A fitted model's guesses (not calculations).

ML-r2SCAN gives a-Si$_{0.8}$La$_{0.2}$O$_{0.52}$N$_{0.92}$ (remark: a learned potential made the glass) an ε(0) of 12. ML-r2SCAN predicts that amorphous La70Mg30 oxide (remark: a learned potential made the glass) has an ε(0) of 23. ML-r2SCAN gives a-Al$_{2}$O$_{3}$-SiO$_{2}$-La$_{2}$O$_{3}$ (33.8 mol% Al$_{2}$O$_{3}$ and 7 mol% La$_{2}$O$_{3}$, balance SiO$_{2}$) (remark: a learned potential made the glass) an ε(0) of 8. ML-r2SCAN gives amorphous SiO$_{2}$/Al$_{2}$O$_{3}$-doped ZrO$_{2}$ (6.2 mol% SiO$_{2}$ and 3.6 mol% Al$_{2}$O$_{3}$) (remark: a learned potential made the glass) an ε(0) of 22. ML-r2SCAN gives amorphous Zr47Ti41Ni12 oxide (remark: a learned potential made the glass) an ε(0) of 25. ML-r2SCAN predicts that a-Sb$_{65}$Ga$_{35}$ (remark: a learned potential made the glass) has an ε(0) of 27. ML-r2SCAN predicts that a-ZnO-GeO$_{2}$-WO$_{3}$-Nb$_{2}$O$_{5}$ (24.9 mol% GeO$_{2}$, 11.4 mol% WO$_{3}$ and 3.6 mol% Nb$_{2}$O$_{5}$, balance ZnO) (remark: a learned potential made the glass) has an ε(0) of 12. ML-r2SCAN predicts that amorphous Ag47S37Se16 (remark: a learned potential made the glass) has an ε(0) of 18. ML-r2SCAN predicts that a-Te$_{42}$S$_{37}$Si$_{21}$ (remark: a learned potential made the glass) has an ε(0) of 12. ML-r2SCAN predicts that amorphous Ti55Si40Mo5 oxide (remark: a learned potential made the glass) has an ε(0) of 12. ML-r2SCAN gives a-SiO$_{2}$-Y$_{2}$O$_{3}$-Al$_{2}$O$_{3}$ (20 mol% Y$_{2}$O$_{3}$ and 9 mol% Al$_{2}$O$_{3}$, balance SiO$_{2}$) (remark: a learned potential made the glass) an ε(0) of 8. ML-r2SCAN gives Pb$_{66}$Ag$_{20}$As$_{14}$ metallic glass (remark: a learned potential made the glass) an ε(0) of 27. ML-r2SCAN predicts that a-GeO$_{2}$-PbO-TiO$_{2}$-Y$_{2}$O$_{3}$ (10.5 mol% PbO, 10.5 mol% TiO$_{2}$ and 5.3 mol% Y$_{2}$O$_{3}$, balance GeO$_{2}$) (remark: a learned potential made the glass) has an ε(0) of 10. ML-r2SCAN gives a-Zr$_{0.6}$Ba$_{0.27}$La$_{0.13}$O$_{1.36}$N$_{0.2}$ (remark: a learned potential made the glass) an ε(0) of 21. ML-r2SCAN predicts that a-La$_{0.72}$Sc$_{0.28}$O$_{0.78}$N$_{0.48}$ (remark: a learned potential made the glass) has an ε(0) of 28. ML-r2SCAN predicts that amorphous Sc82Ca18 oxynitride with 50% N (remark: a learned potential made the glass) has an ε(0) of 22. ML-r2SCAN predicts that amorphous Hf50Si33Nb17 oxynitride with 28% N (remark: a learned potential made the glass) has an ε(0) of 16. ML-r2SCAN predicts that amorphous SiO$_{2}$/ZrO$_{2}$/ZnO-doped SnO$_{2}$ (7 mol% SiO$_{2}$, 6 mol% ZrO$_{2}$ and 4 mol% ZnO) (remark: a learned potential made the glass) has an ε(0) of 14. ML-r2SCAN predicts that a-Ta$_{2}$O$_{5}$-La$_{2}$O$_{3}$ (28 mol% La$_{2}$O$_{3}$, balance Ta$_{2}$O$_{5}$) (remark: a learned potential made the glass) has an ε(0) of 20. ML-r2SCAN gives a-ZnO-HfO$_{2}$-Ta$_{2}$O$_{5}$-SrO (28.2 mol% HfO$_{2}$, 22.6 mol% SrO and 13 mol% Ta$_{2}$O$_{5}$, balance ZnO) (remark: a learned potential made the glass) an ε(0) of 16. ML-r2SCAN predicts that amorphous ZnO-doped SiO$_{2}$ (11 mol% ZnO) (remark: a learned potential made the glass) has an ε(0) of 4.3. ML-r2SCAN predicts that amorphous Ge35Al32Si21Mg12 oxide (remark: a learned potential made the glass) has an ε(0) of 7.1. ML-r2SCAN predicts that a-Al$_{0.53}$Hf$_{0.24}$Y$_{0.23}$O$_{1.41}$N$_{0.14}$ (remark: a learned potential made the glass) has an ε(0) of 14. ML-r2SCAN predicts that a-P$_{37}$Se$_{34}$W$_{29}$ (remark: a learned potential made the glass) has an ε(0) of 16. ML-r2SCAN gives a-Al$_{65}$H$_{24}$N$_{11}$ (mass density 2.330 g cm⁻³) (remark: a learned potential made the glass) an ε(0) of 14. ML-r2SCAN gives a-Ga$_{2}$O$_{3}$-Sc$_{2}$O$_{3}$-TiO$_{2}$ (27.6 mol% TiO$_{2}$ and 14.7 mol% Sc$_{2}$O$_{3}$, balance Ga$_{2}$O$_{3}$) (remark: a learned potential made the glass) an ε(0) of 15. ML-r2SCAN predicts that a-Se$_{56}$Si$_{22}$As$_{22}$ (remark: a learned potential made the glass) has an ε(0) of 7.3. ML-r2SCAN gives amorphous La50Hf26Zr15Al9 oxynitride with 25% N (remark: a learned potential made the glass) an ε(0) of 24. ML-r2SCAN predicts that a-TiO$_{2}$-La$_{2}$O$_{3}$-Ta$_{2}$O$_{5}$ (21.3 mol% La$_{2}$O$_{3}$ and 20.6 mol% Ta$_{2}$O$_{5}$, balance TiO$_{2}$) (remark: a learned potential made the glass) has an ε(0) of 24. ML-r2SCAN gives amorphous Y63Ti37 oxide (remark: a learned potential made the glass) an ε(0) of 21. ML-r2SCAN gives a-Ga$_{2}$O$_{3}$-SiO$_{2}$-In$_{2}$O$_{3}$-GeO$_{2}$ (24.1 mol% Ga$_{2}$O$_{3}$, 18.4 mol% GeO$_{2}$ and 17.7 mol% In$_{2}$O$_{3}$, balance SiO$_{2}$) (remark: a learned potential made the glass) an ε(0) of 9. ML-r2SCAN predicts that amorphous As42Ge15Se43 (remark: a learned potential made the glass) has an ε(0) of 11.